Learned estimates of DFT results for real and hypothetical materials.

Calculations on Ba14ZnNiO16 (space group R3m) with ML-r2SCAN+U yield a hole effective mass of 7.1 m0. With ML-r²SCAN, we obtain for In8PdF26 (space group Cmc21) a hole effective mass of 27.9 m0.